Estimates, from a fitted model

For each compound: ML-estimated band-gap energy [eV]; ML-estimated rigidity modulus [GPa]; ML-estimated average volume per atom [Å³]; ML-estimated bulk modulus K [gigapascals]; ML-estimated elastic modulus E [gigapascals]
Ag3SBr0.6I0.4 | 1.0 11 22.6 44.5 30
PbBr4 | 2.1 4.9 36.1 11.3 13
CuNdSeO | 2.7 37 17.50 87 90
Co2La2Te2O3 | 1.2 35 18.48 69 90
FeAs1.85P0.15 | 0.18 120 15.05 129 280
RuYS2O | 0.66 48 16.30 109 130
Ge3Te3Br2 | 1.2 13 30.1 25.5 33
Bi3BWO9 | 3.0 36 13.60 72 90
CaHf0.68Zr0.32O3 | 5.6 90 12.81 155 230
K2As3HC3O3 | 2.8 7.8 18.69 14.2 20
ZnLiPSe4 | 2.4 15 23.9 29.7 38
La0.08Y0.92CuS2 | 2.3 32 20.5 69 80
Cu0.88Sb0.0815Ga0.7335Ge0.17S2 | 2.1 32 19.32 77 80
AgMnSeI (space group P4/nmm) | 2.2 10 28.0 28.2 25
Na2Sn0.98Pt0.02O3 | 3.8 54 11.93 89 130
Fe2Ca3Se5Cl2 | 1.2 18 24.0 40.7 47
PbZr0.11Ti0.89O3 | 3.7 44 13.00 75 110
Al2SbSe4 | 2.0 15 26.6 21.3 37
Al2Ni0.95Co0.05O4 | 3.5 90 9.43 216 250
LaV1.88P0.12IO9 | 3.0 26 14.40 61 69
C3N | 2.8 35 11.20 40.2 80
Cd2PtPb2S6 | 1.3 22 22.7 54 56
NiBa2TeS6 | 1.3 20 24.9 37.9 51
GaSbSe3 (space group R-3m) | 1.5 14 27.1 27.7 36
Rb4HgSi2Se6 | 2.4 8 32.5 17.3 21
Ca1.6Ba0.4Si | 1.2 22 29.8 37.0 54
nickel rhodite | 1.8 48 10.78 190 130
Na0.5Ag0.5F | 4.2 17 13.86 56 44
SnGa2Li2Se6 | 2.3 17 24.9 30.1 42
AlTa2Rb3S11 (space group Cc) | 2.3 11 26.2 19.3 27
Al2Te4Sn (space group Imma) | 1.1 16 31.3 23.7 39
Ce2S2.4Te0.6 | 1.7 31 26.5 64 80